Surrogate-model predictions

formula & method & remark & work of separation [J/m2] \\
\hline
Na(110) deposited on Sr-terminated orthorhombic perovskite-structured SrZrO3(101) & surrogate r2SCAN+rVV10 & this method failed a lab check: a work of adhesion's change between two substrates & 0.51 \\
hexagonal SrPd5(10-10) deposited on tetragonal CaGeN2(101) & surrogate r2SCAN+rVV10 & this method failed a lab check: work of separation & 2.26 \\
tetragonal SrNb4O6(001) deposited on hexagonal LaZn5(10-10) & surrogate r2SCAN+rVV10 & - & 1.8 \\
cubic Mo3Ga(100) deposited on cubic TiRe(100) & surrogate r2SCAN+rVV10 & - & 6.07 \\
Tl(0001) deposited on TiAl-terminated antiperovskite-structured Ti3AlC(111) & surrogate r2SCAN+rVV10 & this method has passed no lab check, and failed one on pairs that react & 1.98 \\
hexagonal Er(0001) deposited on orthorhombic Ru2Si(010) & surrogate r2SCAN+rVV10 & - & 4.16 \\
cubic Al(110) deposited on rhombohedral Bi2Te2Se(0001) & surrogate r2SCAN+rVV10 & this method failed a lab check: work of separation & 0.47 \\
cubic LiTl(110) deposited on hexagonal NdGa2(10-11) & surrogate r2SCAN+rVV10 & - & 1.48 \\
Pm-3n Nb3Pt(110) on R-3m RbLuO2(10-14) & surrogate r2SCAN+rVV10 & this method failed a lab check: work of separation & 1.57 \\
Na(110) deposited on TiO2(101) (anatase type) & surrogate r2SCAN+rVV10 & this method failed a lab check: a work of adhesion's change between two substrates & 1.13 \\
Ag(111) deposited on In2O3(11−20) (corundum type) & surrogate r2SCAN+rVV10 & this method failed a lab check: a work of adhesion's change between two substrates & 1.08 \\
tetragonal CaMoO4(001) deposited on orthorhombic CdP2(010) & surrogate r2SCAN+rVV10 & - & 0.43 \\